Machine-learning estimates, not calculations

formula, symmetry, system, functional, "association energy (P_Hf′′′ + Ti_Hf′ → (P_Hf–Ti_Hf)′′′′, energy cost of separating the pair) [eV]"
HfO2, Pca21, P on Hf's site next to Ti on Hf's site, ML-estimated HSE06, 0.02